Estimates for ideal, clean interfaces

| Compound | Method | Remark | Work of separation [J/m²] |
|---|---|---|---|
| AlAs(110) (F-43m) with an InGaO3(11-20) (P6_3/mmc) overlayer | estimated r2SCAN+rVV10 | - | 1.66 |
| Os(10-11) (P6_3/mmc) with a WC(10-10) (P-6m2) overlayer | estimated r2SCAN+rVV10 | - | 5.56 |
| Cu2S(100) (P4_32_12) with a GaAs(110) (F-43m) overlayer | estimated r2SCAN+rVV10 | - | 0.68 |
| PdHg(111) (P4/mmm) with a Cu(111) (Fm-3m) overlayer | estimated r2SCAN+rVV10 | - | 2.61 |
| RbErO2(10-14) (R-3m) with a Cu(100) (Fm-3m) overlayer | estimated r2SCAN+rVV10 | this method failed a lab check: work of separation | 0.91 |
| TaB2(10-12) (P6/mmm) with a ThGe(100) (Fm-3m) overlayer | estimated r2SCAN+rVV10 | - | 3.18 |
| TiO2(112) (I4_1/amd) with a K3OI(100) (Pm-3m) overlayer | estimated r2SCAN+rVV10 | - | 0.82 |
| Ag(111)/corundum-structured Al2O3(11−20) | estimated r2SCAN+rVV10 | this method failed a lab check: a work of adhesion's change between two substrates | 0.74 |
| TiCoSb(110) (F-43m) with a Cu2HgSiTe4(110) (I-42m) overlayer | estimated r2SCAN+rVV10 | - | 1.48 |
| Bi(0001) (R-3m) with a Pt(111) (Fm-3m) overlayer | estimated r2SCAN+rVV10 | - | 1.61 |
| I-42d AgInTe2(110) on F-43m ScNiBi(110) | estimated r2SCAN+rVV10 | - | 1.6 |
| Ru7B3(11-20) (P6_3mc) with an Ir(110) (Fm-3m) overlayer | estimated r2SCAN+rVV10 | - | 5.57 |
| WSi2(101) (I4/mmm) with a Fe3Al(100) (Fm-3m) overlayer | estimated r2SCAN+rVV10 | - | 4.12 |
| MoS2(0001) (R3m) with a LaYO3(100) (Pnma) overlayer | estimated r2SCAN+rVV10 | - | 0.5 |
| YSi2(103) (I4_1/amd) with a ZrC(100) (Fm-3m) overlayer | estimated r2SCAN+rVV10 | - | 1.96 |
| Ca(001)/VSi2(0001) | estimated r2SCAN+rVV10 | this method has passed no lab check, and failed one on pairs that react | 1.92 |
| PdAs2(110) (Pa-3) with a Ti3Ge(110) (I-4) overlayer | estimated r2SCAN+rVV10 | - | 2.7 |
| Ti3Al(0001) (P6_3/mmc) with an AlTi4N3(0001) (P6_3/mmc) overlayer | estimated r2SCAN+rVV10 | - | 5.08 |
| TiSi2(001) (Fddd) with a MnPt(110) (P4/mmm) overlayer | estimated r2SCAN+rVV10 | - | 3.61 |
| I4/mcm Ta2Si(101) on P63/mmc Ti2AlC(0001) | estimated r2SCAN+rVV10 | - | 4.12 |
| TiSi(001) (Pnma) with an Ir3Si(110) (I4/mcm) overlayer | estimated r2SCAN+rVV10 | - | 5 |
| ZnSiN2(010) (Pna2_1) with a HfO2(010) (Pbca) overlayer | estimated r2SCAN+rVV10 | - | 4.05 |
| P42/mnm MgH2(100) on Imma Zn2SnO4(010) [spinel (110)] | estimated r2SCAN+rVV10 | - | 2.72 |
| Fm-3m ZrN(100) on Fm-3m LiBr(110) | estimated r2SCAN+rVV10 | this method failed a lab check: work of separation | 0.58 |